A fitted model's guesses for known or invented materials.

Calculations on Pb₃(VO₄)₂ (P6₃) with ML-r2SCAN+rVV10 yield an estimated band gap of 3.3 eV.
With ML-r2SCAN, we obtain for Ba9Sr3Ge4Ru12 (P3m1) an estimated band gap of 0.0 eV.